Estimates for ideal, clean interfaces

ML-predicted r2SCAN+rVV10 predicts that cubic Pd₃Sn (111) on top of rhombohedral RbSmSe₂ (101̄4) (remark: this method failed a lab check: work of separation) has a work of separation of 0.87 J/m². ML-predicted r2SCAN+rVV10 gives TiAl-terminated Ti₃AlC (001) (antiperovskite structure) covered by Cr (110) (remark: this method has passed no lab check, and failed one on pairs that react) a work of separation of 3.33 J/m². ML-predicted r2SCAN+rVV10 gives hexagonal Lu (0001) on top of orthorhombic Fe₃Al₂Si₄ (001) a work of separation of 3.87 J/m². ML-predicted r2SCAN+rVV10 predicts that cubic RbBr (100) on top of tetragonal TlInTe₂ (110) has a work of separation of 0.21 J/m². ML-predicted r2SCAN+rVV10 gives trigonal GeO₂ (101̄0) on top of rhombohedral ZnSnF₆ (011̄2) a work of separation of 1.81 J/m². ML-predicted r2SCAN+rVV10 predicts that Im-3m Fe(110) on Pnma MoO3(100) (remark: this method failed a lab check: work of separation) has a work of separation of 1.96 J/m². ML-predicted r2SCAN+rVV10 predicts that Fm-3m Ni(100) on I-42m Cu2CdSnS4(001) (remark: this method failed a lab check: work of separation) has a work of separation of 2.51 J/m². ML-predicted r2SCAN+rVV10 gives orthorhombic RuB₂ (001) on top of tetragonal MgAs₄ (100) (remark: this method failed a lab check: work of separation) a work of separation of 2.02 J/m². ML-predicted r2SCAN+rVV10 predicts that rhombohedral SrCN₂ (011̄2) on top of cubic Pr₂O₃ (110) has a work of separation of 1.23 J/m². ML-predicted r2SCAN+rVV10 gives orthorhombic PdGe (111) on top of cubic CoGa (111) a work of separation of 3.48 J/m². ML-predicted r2SCAN+rVV10 gives rhombohedral MoB₂ (101̄1) on top of TiSi₂ (010) [Cmcm] a work of separation of 3.97 J/m². ML-predicted r2SCAN+rVV10 predicts that Pm-3m TlCl(110) on Fddd Sc2S3(001) has a work of separation of 0.88 J/m². ML-predicted r2SCAN+rVV10 gives ZnO (112̄0) (wurtzite structure) covered by Na (110) (remark: this method failed a lab check: a work of adhesion's change between two substrates) a work of separation of 0.89 J/m². ML-predicted r2SCAN+rVV10 gives cubic Mo (110) on top of cubic Na₂Se (110) (remark: this method failed a lab check: work of separation) a work of separation of 1.26 J/m². ML-predicted r2SCAN+rVV10 predicts that cubic ErMg (110) on top of cubic LiF (100) (remark: this method failed a lab check: work of separation) has a work of separation of 0.52 J/m². ML-predicted r2SCAN+rVV10 gives cubic Ag (111) on top of rhombohedral Pt₃Te₄ (0001) a work of separation of 1.12 J/m². ML-predicted r2SCAN+rVV10 predicts that Pm-3m Cu3Au(100) on Pm-3m YAg(100) has a work of separation of 3.39 J/m². ML-predicted r2SCAN+rVV10 predicts that orthorhombic BaPd (010) on top of cubic GaSb (110) (remark: this method failed a lab check: work of separation) has a work of separation of 1.02 J/m². ML-predicted r2SCAN+rVV10 predicts that R-3m PdCoO2(01-12) on R-3m B6As(10-11) (remark: this method failed a lab check: work of separation) has a work of separation of 2.36 J/m². ML-predicted r2SCAN+rVV10 gives cubic LaPb₃ (100) on top of cubic Pb (100) a work of separation of 1.28 J/m². ML-predicted r2SCAN+rVV10 gives orthorhombic ScSi (001) on top of cubic Nb (110) a work of separation of 3 J/m². ML-predicted r2SCAN+rVV10 predicts that Cu(001) on HfSi2(111) (C49 structure) (remark: this method has passed no lab check, and failed one on pairs that react) has a work of separation of 3.12 J/m². ML-predicted r2SCAN+rVV10 predicts that Fm-3m Co2MnAl(110) on Fd-3m SrPd2(111) has a work of separation of 2.32 J/m². ML-predicted r2SCAN+rVV10 gives R-3m LiRhO2(10-14) on P-4m2 AlInAs2(100) [zincblende (110)] a work of separation of 2 J/m². ML-predicted r2SCAN+rVV10 gives tetragonal WSi₂ (110) on top of orthorhombic InS (101) (remark: this method failed a lab check: work of separation) a work of separation of 1.34 J/m². ML-predicted r2SCAN+rVV10 predicts that trigonal Ge₂Sb₂Te₅ (0001) on top of orthorhombic Ag₂BaSnS₄ (100) has a work of separation of 0.3 J/m². ML-predicted r2SCAN+rVV10 predicts that hexagonal NbSe₂ (0001) on top of cubic FeNi₃ (110) has a work of separation of 1.93 J/m². ML-predicted r2SCAN+rVV10 gives cubic LaTe (100) on top of orthorhombic BaSi₂O₅ (100) (remark: this method failed a lab check: work of separation) a work of separation of 0.64 J/m². ML-predicted r2SCAN+rVV10 gives P63mc Ru7B3(0001) on P-3m1 Ni2In3(01-11) a work of separation of 3.36 J/m². ML-predicted r2SCAN+rVV10 predicts that cubic YZn (100) on top of tetragonal SrZnF₄ (001) (remark: this method failed a lab check: work of separation) has a work of separation of 1.7 J/m². ML-predicted r2SCAN+rVV10 gives Fm-3m Ac(100) on P4/mmm MnAl(001) a work of separation of 2.43 J/m². ML-predicted r2SCAN+rVV10 predicts that I4/mcm W5Si3(101) on Pm-3m YZn(110) has a work of separation of 3.47 J/m².